Machine-learning estimates, not calculations

We ran ML-r²SCAN+rVV10 on the tetragonal CrO₂(101)/hexagonal ZrB₂(112̄0) interface and found that its work of separation (WoS) is 3.23 J/m^2.

When the cubic LaPb₃(100)/zircon-type CaCrO₄(110) interface is calculated with ML-r²SCAN+rVV10 (remark: this method failed a lab check: work of separation), the work of separation (WoS) is 1.19 J/m^2.

When Fm-3m Au(100) on Fd-3m ZrW2(110) is calculated with ML-r²SCAN+rVV10, the work of separation (WoS) is 4.31 J/m^2.

When the tetragonal InGaSb₂(112) [zincblende (110)]/orthorhombic NaAlF₄(010) interface is calculated with ML-r²SCAN+rVV10, the work of separation (WoS) is 0.19 J/m^2.